# Predictions of a model fitted to DFT for known or invented materials (not simulated directly)

ML-r²SCAN+rVV10 run on NaLi2YP2 in P-3m1, temperature: 300 finished: directionally averaged lattice thermal conductivity κ_l at room temperature for a monoisotopic composition (Peierls–Boltzmann equation, r2SCAN) = 4.2 W/m-K
ML-r²SCAN run on Ba24Sr7Ca3CuAgO36 in P21, 300 K finished: lattice contribution to thermal conductivity in the isotopically pure limit = 1.39 W/m-K
ML-r²SCAN run on Cu2BiAlSe4 in I-4, 300 K finished: lattice contribution to thermal conductivity in the isotopically pure limit = 1.44 W/m-K
ML-r²SCAN+U run on Nb2V3Cr5Sb5O30 in C2/c, at 300 K finished: lattice contribution to thermal conductivity in the isotopically pure limit = 11.7 W/m-K
ML-r²SCAN+rVV10 run on Ta3Nb2V5O25 in I4/mmm, at 300 K finished: lattice contribution to thermal conductivity in the isotopically pure limit = 2.92 W/m-K
ML-r²SCAN run on Sr4Y4Tl3As3O22 in C2, 300 K finished: lattice contribution to thermal conductivity in the isotopically pure limit = 2.32 W/m-K
ML-r²SCAN run on cesium metatantalate in P1, 300 K finished: lattice contribution to thermal conductivity in the isotopically pure limit = 1.26 W/m-K
ML-r²SCAN run on HfSn2Ge2S8 in Cm, 300 K finished: lattice contribution to thermal conductivity in the isotopically pure limit = 0.86 W/m-K
ML-r²SCAN run on H20Pb2C33O9 in P-1 finished: directionally averaged lattice thermal conductivity κ_l at room temperature for a monoisotopic composition (Peierls–Boltzmann equation, r2SCAN) = 2.39 W/m-K
ML-r²SCAN run on La3Y2Al3O12 in Ia-3d, 300 K finished: lattice contribution to thermal conductivity in the isotopically pure limit = 5.7 W/m-K
ML-r²SCAN+D4 run on ScSbS3 in P21/m finished: directionally averaged lattice thermal conductivity κ_l at room temperature for a monoisotopic composition (Peierls–Boltzmann equation, r2SCAN) = 5.0 W/m-K
ML-r²SCAN+rVV10 run on NaZn3InTe5 in P213, temperature: 300 finished: directionally averaged lattice thermal conductivity κ_l at room temperature for a monoisotopic composition (Peierls–Boltzmann equation, r2SCAN) = 1.65 W/m-K
ML-r²SCAN+rVV10 run on In7SiCAs7S32 in P1, temperature: 300 finished: directionally averaged lattice thermal conductivity κ_l at room temperature for a monoisotopic composition (Peierls–Boltzmann equation, r2SCAN) = 1.10 W/m-K
ML-r²SCAN run on RaAl4Se7 in Pc, temperature: 300 finished: directionally averaged lattice thermal conductivity κ_l at room temperature for a monoisotopic composition (Peierls–Boltzmann equation, r2SCAN) = 0.51 W/m-K
ML-r²SCAN+rVV10 run on Na2Li2PoSe in Cm finished: directionally averaged lattice thermal conductivity κ_l at room temperature for a monoisotopic composition (Peierls–Boltzmann equation, r2SCAN) = 1.56 W/m-K
ML-r²SCAN run on Zn3SeS2 in Cc finished: directionally averaged lattice thermal conductivity κ_l at room temperature for a monoisotopic composition (Peierls–Boltzmann equation, r2SCAN) = 18.7 W/m-K